Estimates, from a fitted model

Columns: ML-estimated bandgap [eV]; ML-estimated static permittivity; ML-estimated formation enthalpy [eV atom⁻¹]
Rb0.1K1.9TiS3 | 1.9, 14.5, -1.54
MgTe0.9Ta0.1 | 2.0, 11.1, -0.92
KCeSnSe4 | 1.7, 10.6, -1.35
KInO2 | 3.8, 10.4, -1.87
Ba0.2Pb0.8Br2 | 3.6, 27.4, -1.24
Ag6AsSe5Br | 1.0, 14.6, -0.18
Cu0.01Se0.67Pd0.99I0.03S0.3 | 0.63, 17.7, -0.34
Ge0.37Zr0.63Te2 | 0.40, 26.7, -0.72
Hf0.8Ti0.2O2 | 3.8, 24.3, -3.68
LiSbS0.06Se1.94 | 0.79, 41.9, -0.68
Rb3P (trirubidium phosphide) | 0.9, 11.2, -0.34
Ru0.06Os0.94SbS | 1.0, 24.1, -0.34
Li1.84Na0.16La2Ti3O10 | 3.6, 58, -3.33
Al2SiS6Ag2 | 3.4, 8.3, -0.91
LiGaSiH2O5 | 6.4, 5.8, -2.23
Y0.9P0.1MnO3 | 1.7, 16.5, -3.00
CsYTe2 | 2.5, 11.0, -1.63
LiNb0.7Ta0.3O3 | 3.9, 41.8, -2.84
Na4Ge5Se12 | 2.2, 10.3, -0.64
YErCu2S4 | 2.3, 14.0, -1.60
Na0.99Fe0.65Ni0.35O2 | 1.8, 13.4, -1.74
CsLaSiSe4 | 3.0, 10.6, -1.52
Zn0.83Hg0.17Se | 1.6, 11.0, -0.74
O6OsSr2Yb | 1.6, 20.5, -2.73
Tl0.8In0.83Sn0.17Se2 | 1.7, 24.2, -0.55
GaCu0.9Li0.1I4 | 2.8, 6.3, -0.58
SbClOF8 | 4.8, 4.12, -1.51
EuCl0.2Br0.8O | 2.4, 11.2, -2.97
Nd3Sm2Al2I3O9 | 4.1, 13.3, -3.30
BiOI0.54Br0.46 (P4/nmm) | 1.8, 38.2, -1.09
W0.9Sn0.1S2 | 1.8, 12.1, -0.78
Li3TmMg3AsP3 | 1.5, 14.2, -0.99